ML-r²SCAN predicts that the MoIr<sub>3</sub>/ZnO(000-1) interface has an interfacial energy of 2.28 J/m^2.

ML-r²SCAN predicts that RhBi2 on Si(110), with segregated H has an interfacial energy of 0.25 J/m^2.

ML-r²SCAN predicts that MgY on Ga2AsP(110) has an interfacial energy of -1.90 J/m^2.

ML-r²SCAN predicts that the Ti<sub>2</sub>Ga/Si(111) interface has an interfacial energy of 0.24 J/m^2.